Neural-network predictions for possibly hypothetical materials.

Calculations on S$_{2}$SeTe$_{3}$Y$_{6}$ (C2/m) with ML-hybrid DFT (HSE06) yield a predicted band-gap energy of 0.00 eV.
With ML-r²SCAN+rVV10, we obtain for a film of W(110) on O-terminated PdCoO$_{2}$(0001) (remark: this method failed a lab check) an interfacial work of separation of 4.43 J m⁻².
Calculations on CuIr deposited on a-SiO$_{2}$ with ML-DFT (r2SCAN) (remark: a learned potential made the glass; this method failed a lab check) yield an effective work function (EWF) of 4.29 eV.
With ML-DFT (r2SCAN), we obtain for a BiHf$_{8}$(10$\bar{1}$0) slab (R$\bar{3}$) a surface energy σ of 1.59 J m⁻².
Calculations on monolayer α-In2Se3 (tetrahedral In down) on MoSi2(110) with ML-r²SCAN+rVV10 with HSE06 band edges (remark: this method failed a lab check) yield an n-type SBH of 0.15 eV.
Calculations on AcBS$_{3}$ (Pna2$_{1}$) with ML-DFT (r2SCAN) yield a compression modulus of 49.4 GPa.
Calculations on CdGaLa$_{3}$S$_{7}$ (P6$_{3}$) (at 300 K) with ML-DFT (r2SCAN) yield a lattice thermal conductivity κ$_{pure}$ of isotopically pure material of 1.57 W/mK.
With ML-hybrid DFT (HSE06), we obtain for the Ni$_{Nb}$ defect in Cu$_{3}$NbS$_{4}$ (P$\bar{4}$3m) (remark: further charges may be stable) a (0/+) level relative to the valence band maximum of 0.14 eV.
Calculations on Si(100) contacted by Zr$_{5}$Ni$_{3}$, with segregated Hf with ML-DFT (r2SCAN) yield a specific interface energy γ$_{i}$ of -0.63 J m⁻².
With ML-r²SCANh, we obtain for As$_{5}$Ge$_{2}$Si$_{5}$ (P2/m) a heat of formation of -0.09 eV atom⁻¹.
Calculations on Ni$_{4}$Pd$_{3}$Pt$_{2}$ (C2/m) with ML-DFT (r2SCAN) yield a compression modulus of 201 GPa.
With ML-DFT (r2SCAN), we obtain for AlSb(001) contacted by ScIn$_{3}$ a specific interface energy γ$_{i}$ of 0.38 J m⁻².
Calculations on P63/mmc Pt2B(0001) on P-6m2 InSe(0001) with ML-r²SCAN+rVV10 with HSE06 band edges (remark: this method failed a lab check) yield an n-type SBH of 0.07 eV.
With ML-r²SCAN+rVV10, we obtain for SnTa$_{2}$Te$_{4}$ (P2$_{1}$/c) a Drude plasma energy ħΩ_p of 0.96 eV.
With ML-HSE06 with spin-orbit coupling where it matters, averaged at 300 K, over all directions, we obtain for CdHg$_{2}$Te$_{4}$Zn (I$\bar{4}$2m) an avg. m$_{h}$* at the HSE06 level of 0.43 m₀.
Calculations on amorphous arsenic-antimony-tellurium (13 at.% As, 63 at.% Sb and 24 at.% Te) with ML-r²SCAN with HSE06's shift (remark: a learned potential made the glass; this method failed a lab check) yield a predicted E$_{Tauc}$ of 0.27 eV.
With ML-DFT (r2SCAN), we obtain for Cr$_{2}$MnS$_{6}$Si (R3) a predicted band-gap energy of 0.73 eV.
With ML-DFT (r2SCAN), we obtain for Ca$_{4}$MnO$_{6}$ (R$\bar{3}$c) a heat of formation of -2.94 eV atom⁻¹.
With ML-DFT (r2SCAN), we obtain for the neutral V$_{Cu}$ defect in Cu$_{2}$Mg$_{3}$Zr$_{4}$ (Amm2) (Cu-rich) a formation energy E$_{f}$ of 1.11 eV.
With ML-r²SCAN+rVV10 with HSE06 band edges, we obtain for Bi$_{2}$Se$_{3}$O$_{10}$(100) [C2/c] on top of HfO$_{2}$(100) [P4$_{2}$/nmc] a band offset VBM(film) − VBM(substrate) of -0.34 eV.
Calculations on Ga$_{3}$PtSr$_{2}$ (P6/mmm) with ML-DFT (r2SCAN) yield a rigidity modulus of 31.6 GPa.
Calculations on BaCuO$_{6}$Si$_{2}$ (Imm2) with ML-DFT (r2SCAN) (remark: without LO-TO splitting) yield a highest Γ-point phonon frequency of 1078 cm^-1.
Calculations on the interface of InAs with AlGaSb (18.75% Al), pseudomorphic on InP(001) with ML-HSE06 with spin–orbit coupling (remark: this method failed a lab check) yield a band offset CBM(second layer) − CBM(first layer) of 1.08 eV.
With ML-HSE06+D3, we obtain for CoS$_{3}$SrZn (P$\bar{1}$) a predicted band-gap energy of 2.79 eV.